Machine-learning estimates for materials that may not exist (not first-principles results)

When CdSSe (Se content 18.75%)/SiGe (Ge content 12.5%), (001) orientation, at the in-plane lattice constant of Si0.03125Ge0.96875 is calculated with ML-HSE06 with spin–orbit coupling, the predicted Eg(second layer) is 0.67 eV.
When monoclinic Ag1 Au1 Be1 Ge1 Se4 (No. 5) is calculated with ML-r2SCAN+rVV10 and r2SCAN, the highest electromechanical coupling constant K² (thickness mode) is 0.68 %.
We ran ML-r2SCAN on orthorhombic Cs1 Lu1 S3 Zn1 (No. 63) (T/K = 300) and found that its percent 4-phonon contribution to τ⁻¹ of heat-carrying phonons is 13.2.
We ran ML-r2SCAN on triclinic O24 Sc9 Tl7 (No. 2) (T/K = 300) and found that its thermal-conductivity-weighted median phonon group velocity is 2.43 km/s.
When Ra2CuCdO4 (P4/mmm) is calculated with ML-r2SCAN shifted to the HSE06 gap, the n⊥c (λ = 589 nm) is 2.54.
When orthorhombic Al3 Co2 La1 Sc1 (No. 65) is calculated with ML-r2SCAN, the ν is 0.261.
When orthorhombic Bi1 Ga1 O7 Sb1 Y1 (No. 74) is calculated with ML-r2SCAN, the density-of-states mass md* for holes is 2.99 m0.
When triclinic B6 Mo1 O12 (No. 2) (T/K = 300) is calculated with ML-r2SCAN, the thermal-conductivity-weighted median phonon group velocity is 2.97 km/s.
When monoclinic Cs16 Hg1 O48 Pu12 Tl3 (No. 14) is calculated with ML-r2SCAN, the ΔE to next VB (same spin) is 0.056 eV.
When tetragonal Cu1 Sc3 Y2 Zn4 (No. 115) is calculated with ML-r2SCAN, the imaginary dielectric function ε2 (interband only) at 0.5 eV is 65.
When Fe_Mo in orthorhombic Mo1 S4 W1 (No. 38) (growth conditions giving the lowest defect formation energy) is calculated with ML-r2SCAN+rVV10 with HSE06 band edges (remark: further charges may be stable), the E_f(q = -1, EF = E_VBM) is 2.88 eV.
We ran ML-r2SCAN+rVV10 on monoclinic Ag1 Br4 Sc1 (No. 10) and found that its predicted minimum vertical gap between the valence and conduction bands is 1.79 eV.
We ran ML-r2SCAN+U on monoclinic Ca1 Li2 Mn1 O12 Si3 V3 (No. 6) and found that its elastic stiffness constant C11 is 215 GPa.
We ran ML-r2SCAN on tetragonal Al3 Ir4 Mg1 (No. 123) and found that its density of states at the Fermi level is 0.144 per eV per atom.
When tetragonal Co1 Mg1 O2 (No. 83) is calculated with ML-r2SCAN+U and HSE06, the centre of the most intense infrared absorption band is 380 cm-1.
When LaYPt4Ge2 (P-6m2) is calculated with ML-r2SCAN, the volume-normalised absorption cross-section of a small spherical particle in water over 700–1350 nm is 6.63 μm²/μm³.